Rough figures, taken from calculations and perturbed at random

Within approximate HSE06, the W_Hf-V_O pair in monoclinic HfO2 is found to have a fixed-charge binding energy for W_Hf(+2) + v_O(+2) → W_Hf–v_O(+4) of -0.61 eV.
A complex of chlorine on the oxygen site and hafnium in place of one zirconium atom in monoclinic ZrO2 [P21/c] was studied in approximate HSE06, where its binding energy of the complex formed via Cl_O(0) + Hf_Zr(0) → Cl_O–Hf_Zr(0) equals -0.6 eV.
Al_Si–V_Si pair [-2] in 3C-SiC (unpaired electrons: 3) was studied in approximate HSE06 (remark: The lowest form has the vacancy as far from the guest as the definition allows, so they may repel, and be kept together only by the definition; If the spin changes on the way, to 1 unpaired electrons, the barrier in r2SCAN could be as low as 3.68 eV; If the spin changes on the way, to 1 unpaired electrons, the barrier in HSE06 could be as low as 3.61 eV), where its migration barrier (in all three dimensions) equals 3.56 eV.
Within approximate HSE06, H migration by the interstitial mechanism in Al2O3 [R-3c] (corundum, charge -1) is found to have a diffusion barrier (in all three dimensions) of 1.56 eV.